{"compound": "LuAlV2Ge4O16", "space_group": "#1", "method": "ML-r2SCAN+rVV10", "conduction-band effective mass [mₑ]": 10}
{"compound": "HfCoRhIn", "space_group": "F-43m", "method": "ML-DFT (r2SCAN)", "Drude plasma frequency [eV]": 3.5}